formula & system & theory & ΔH$_{sol}$ (elemental solute reference) [eV] \\
\hline
copper & dilute Zn solute & ML-r2SCAN & -0.26 \\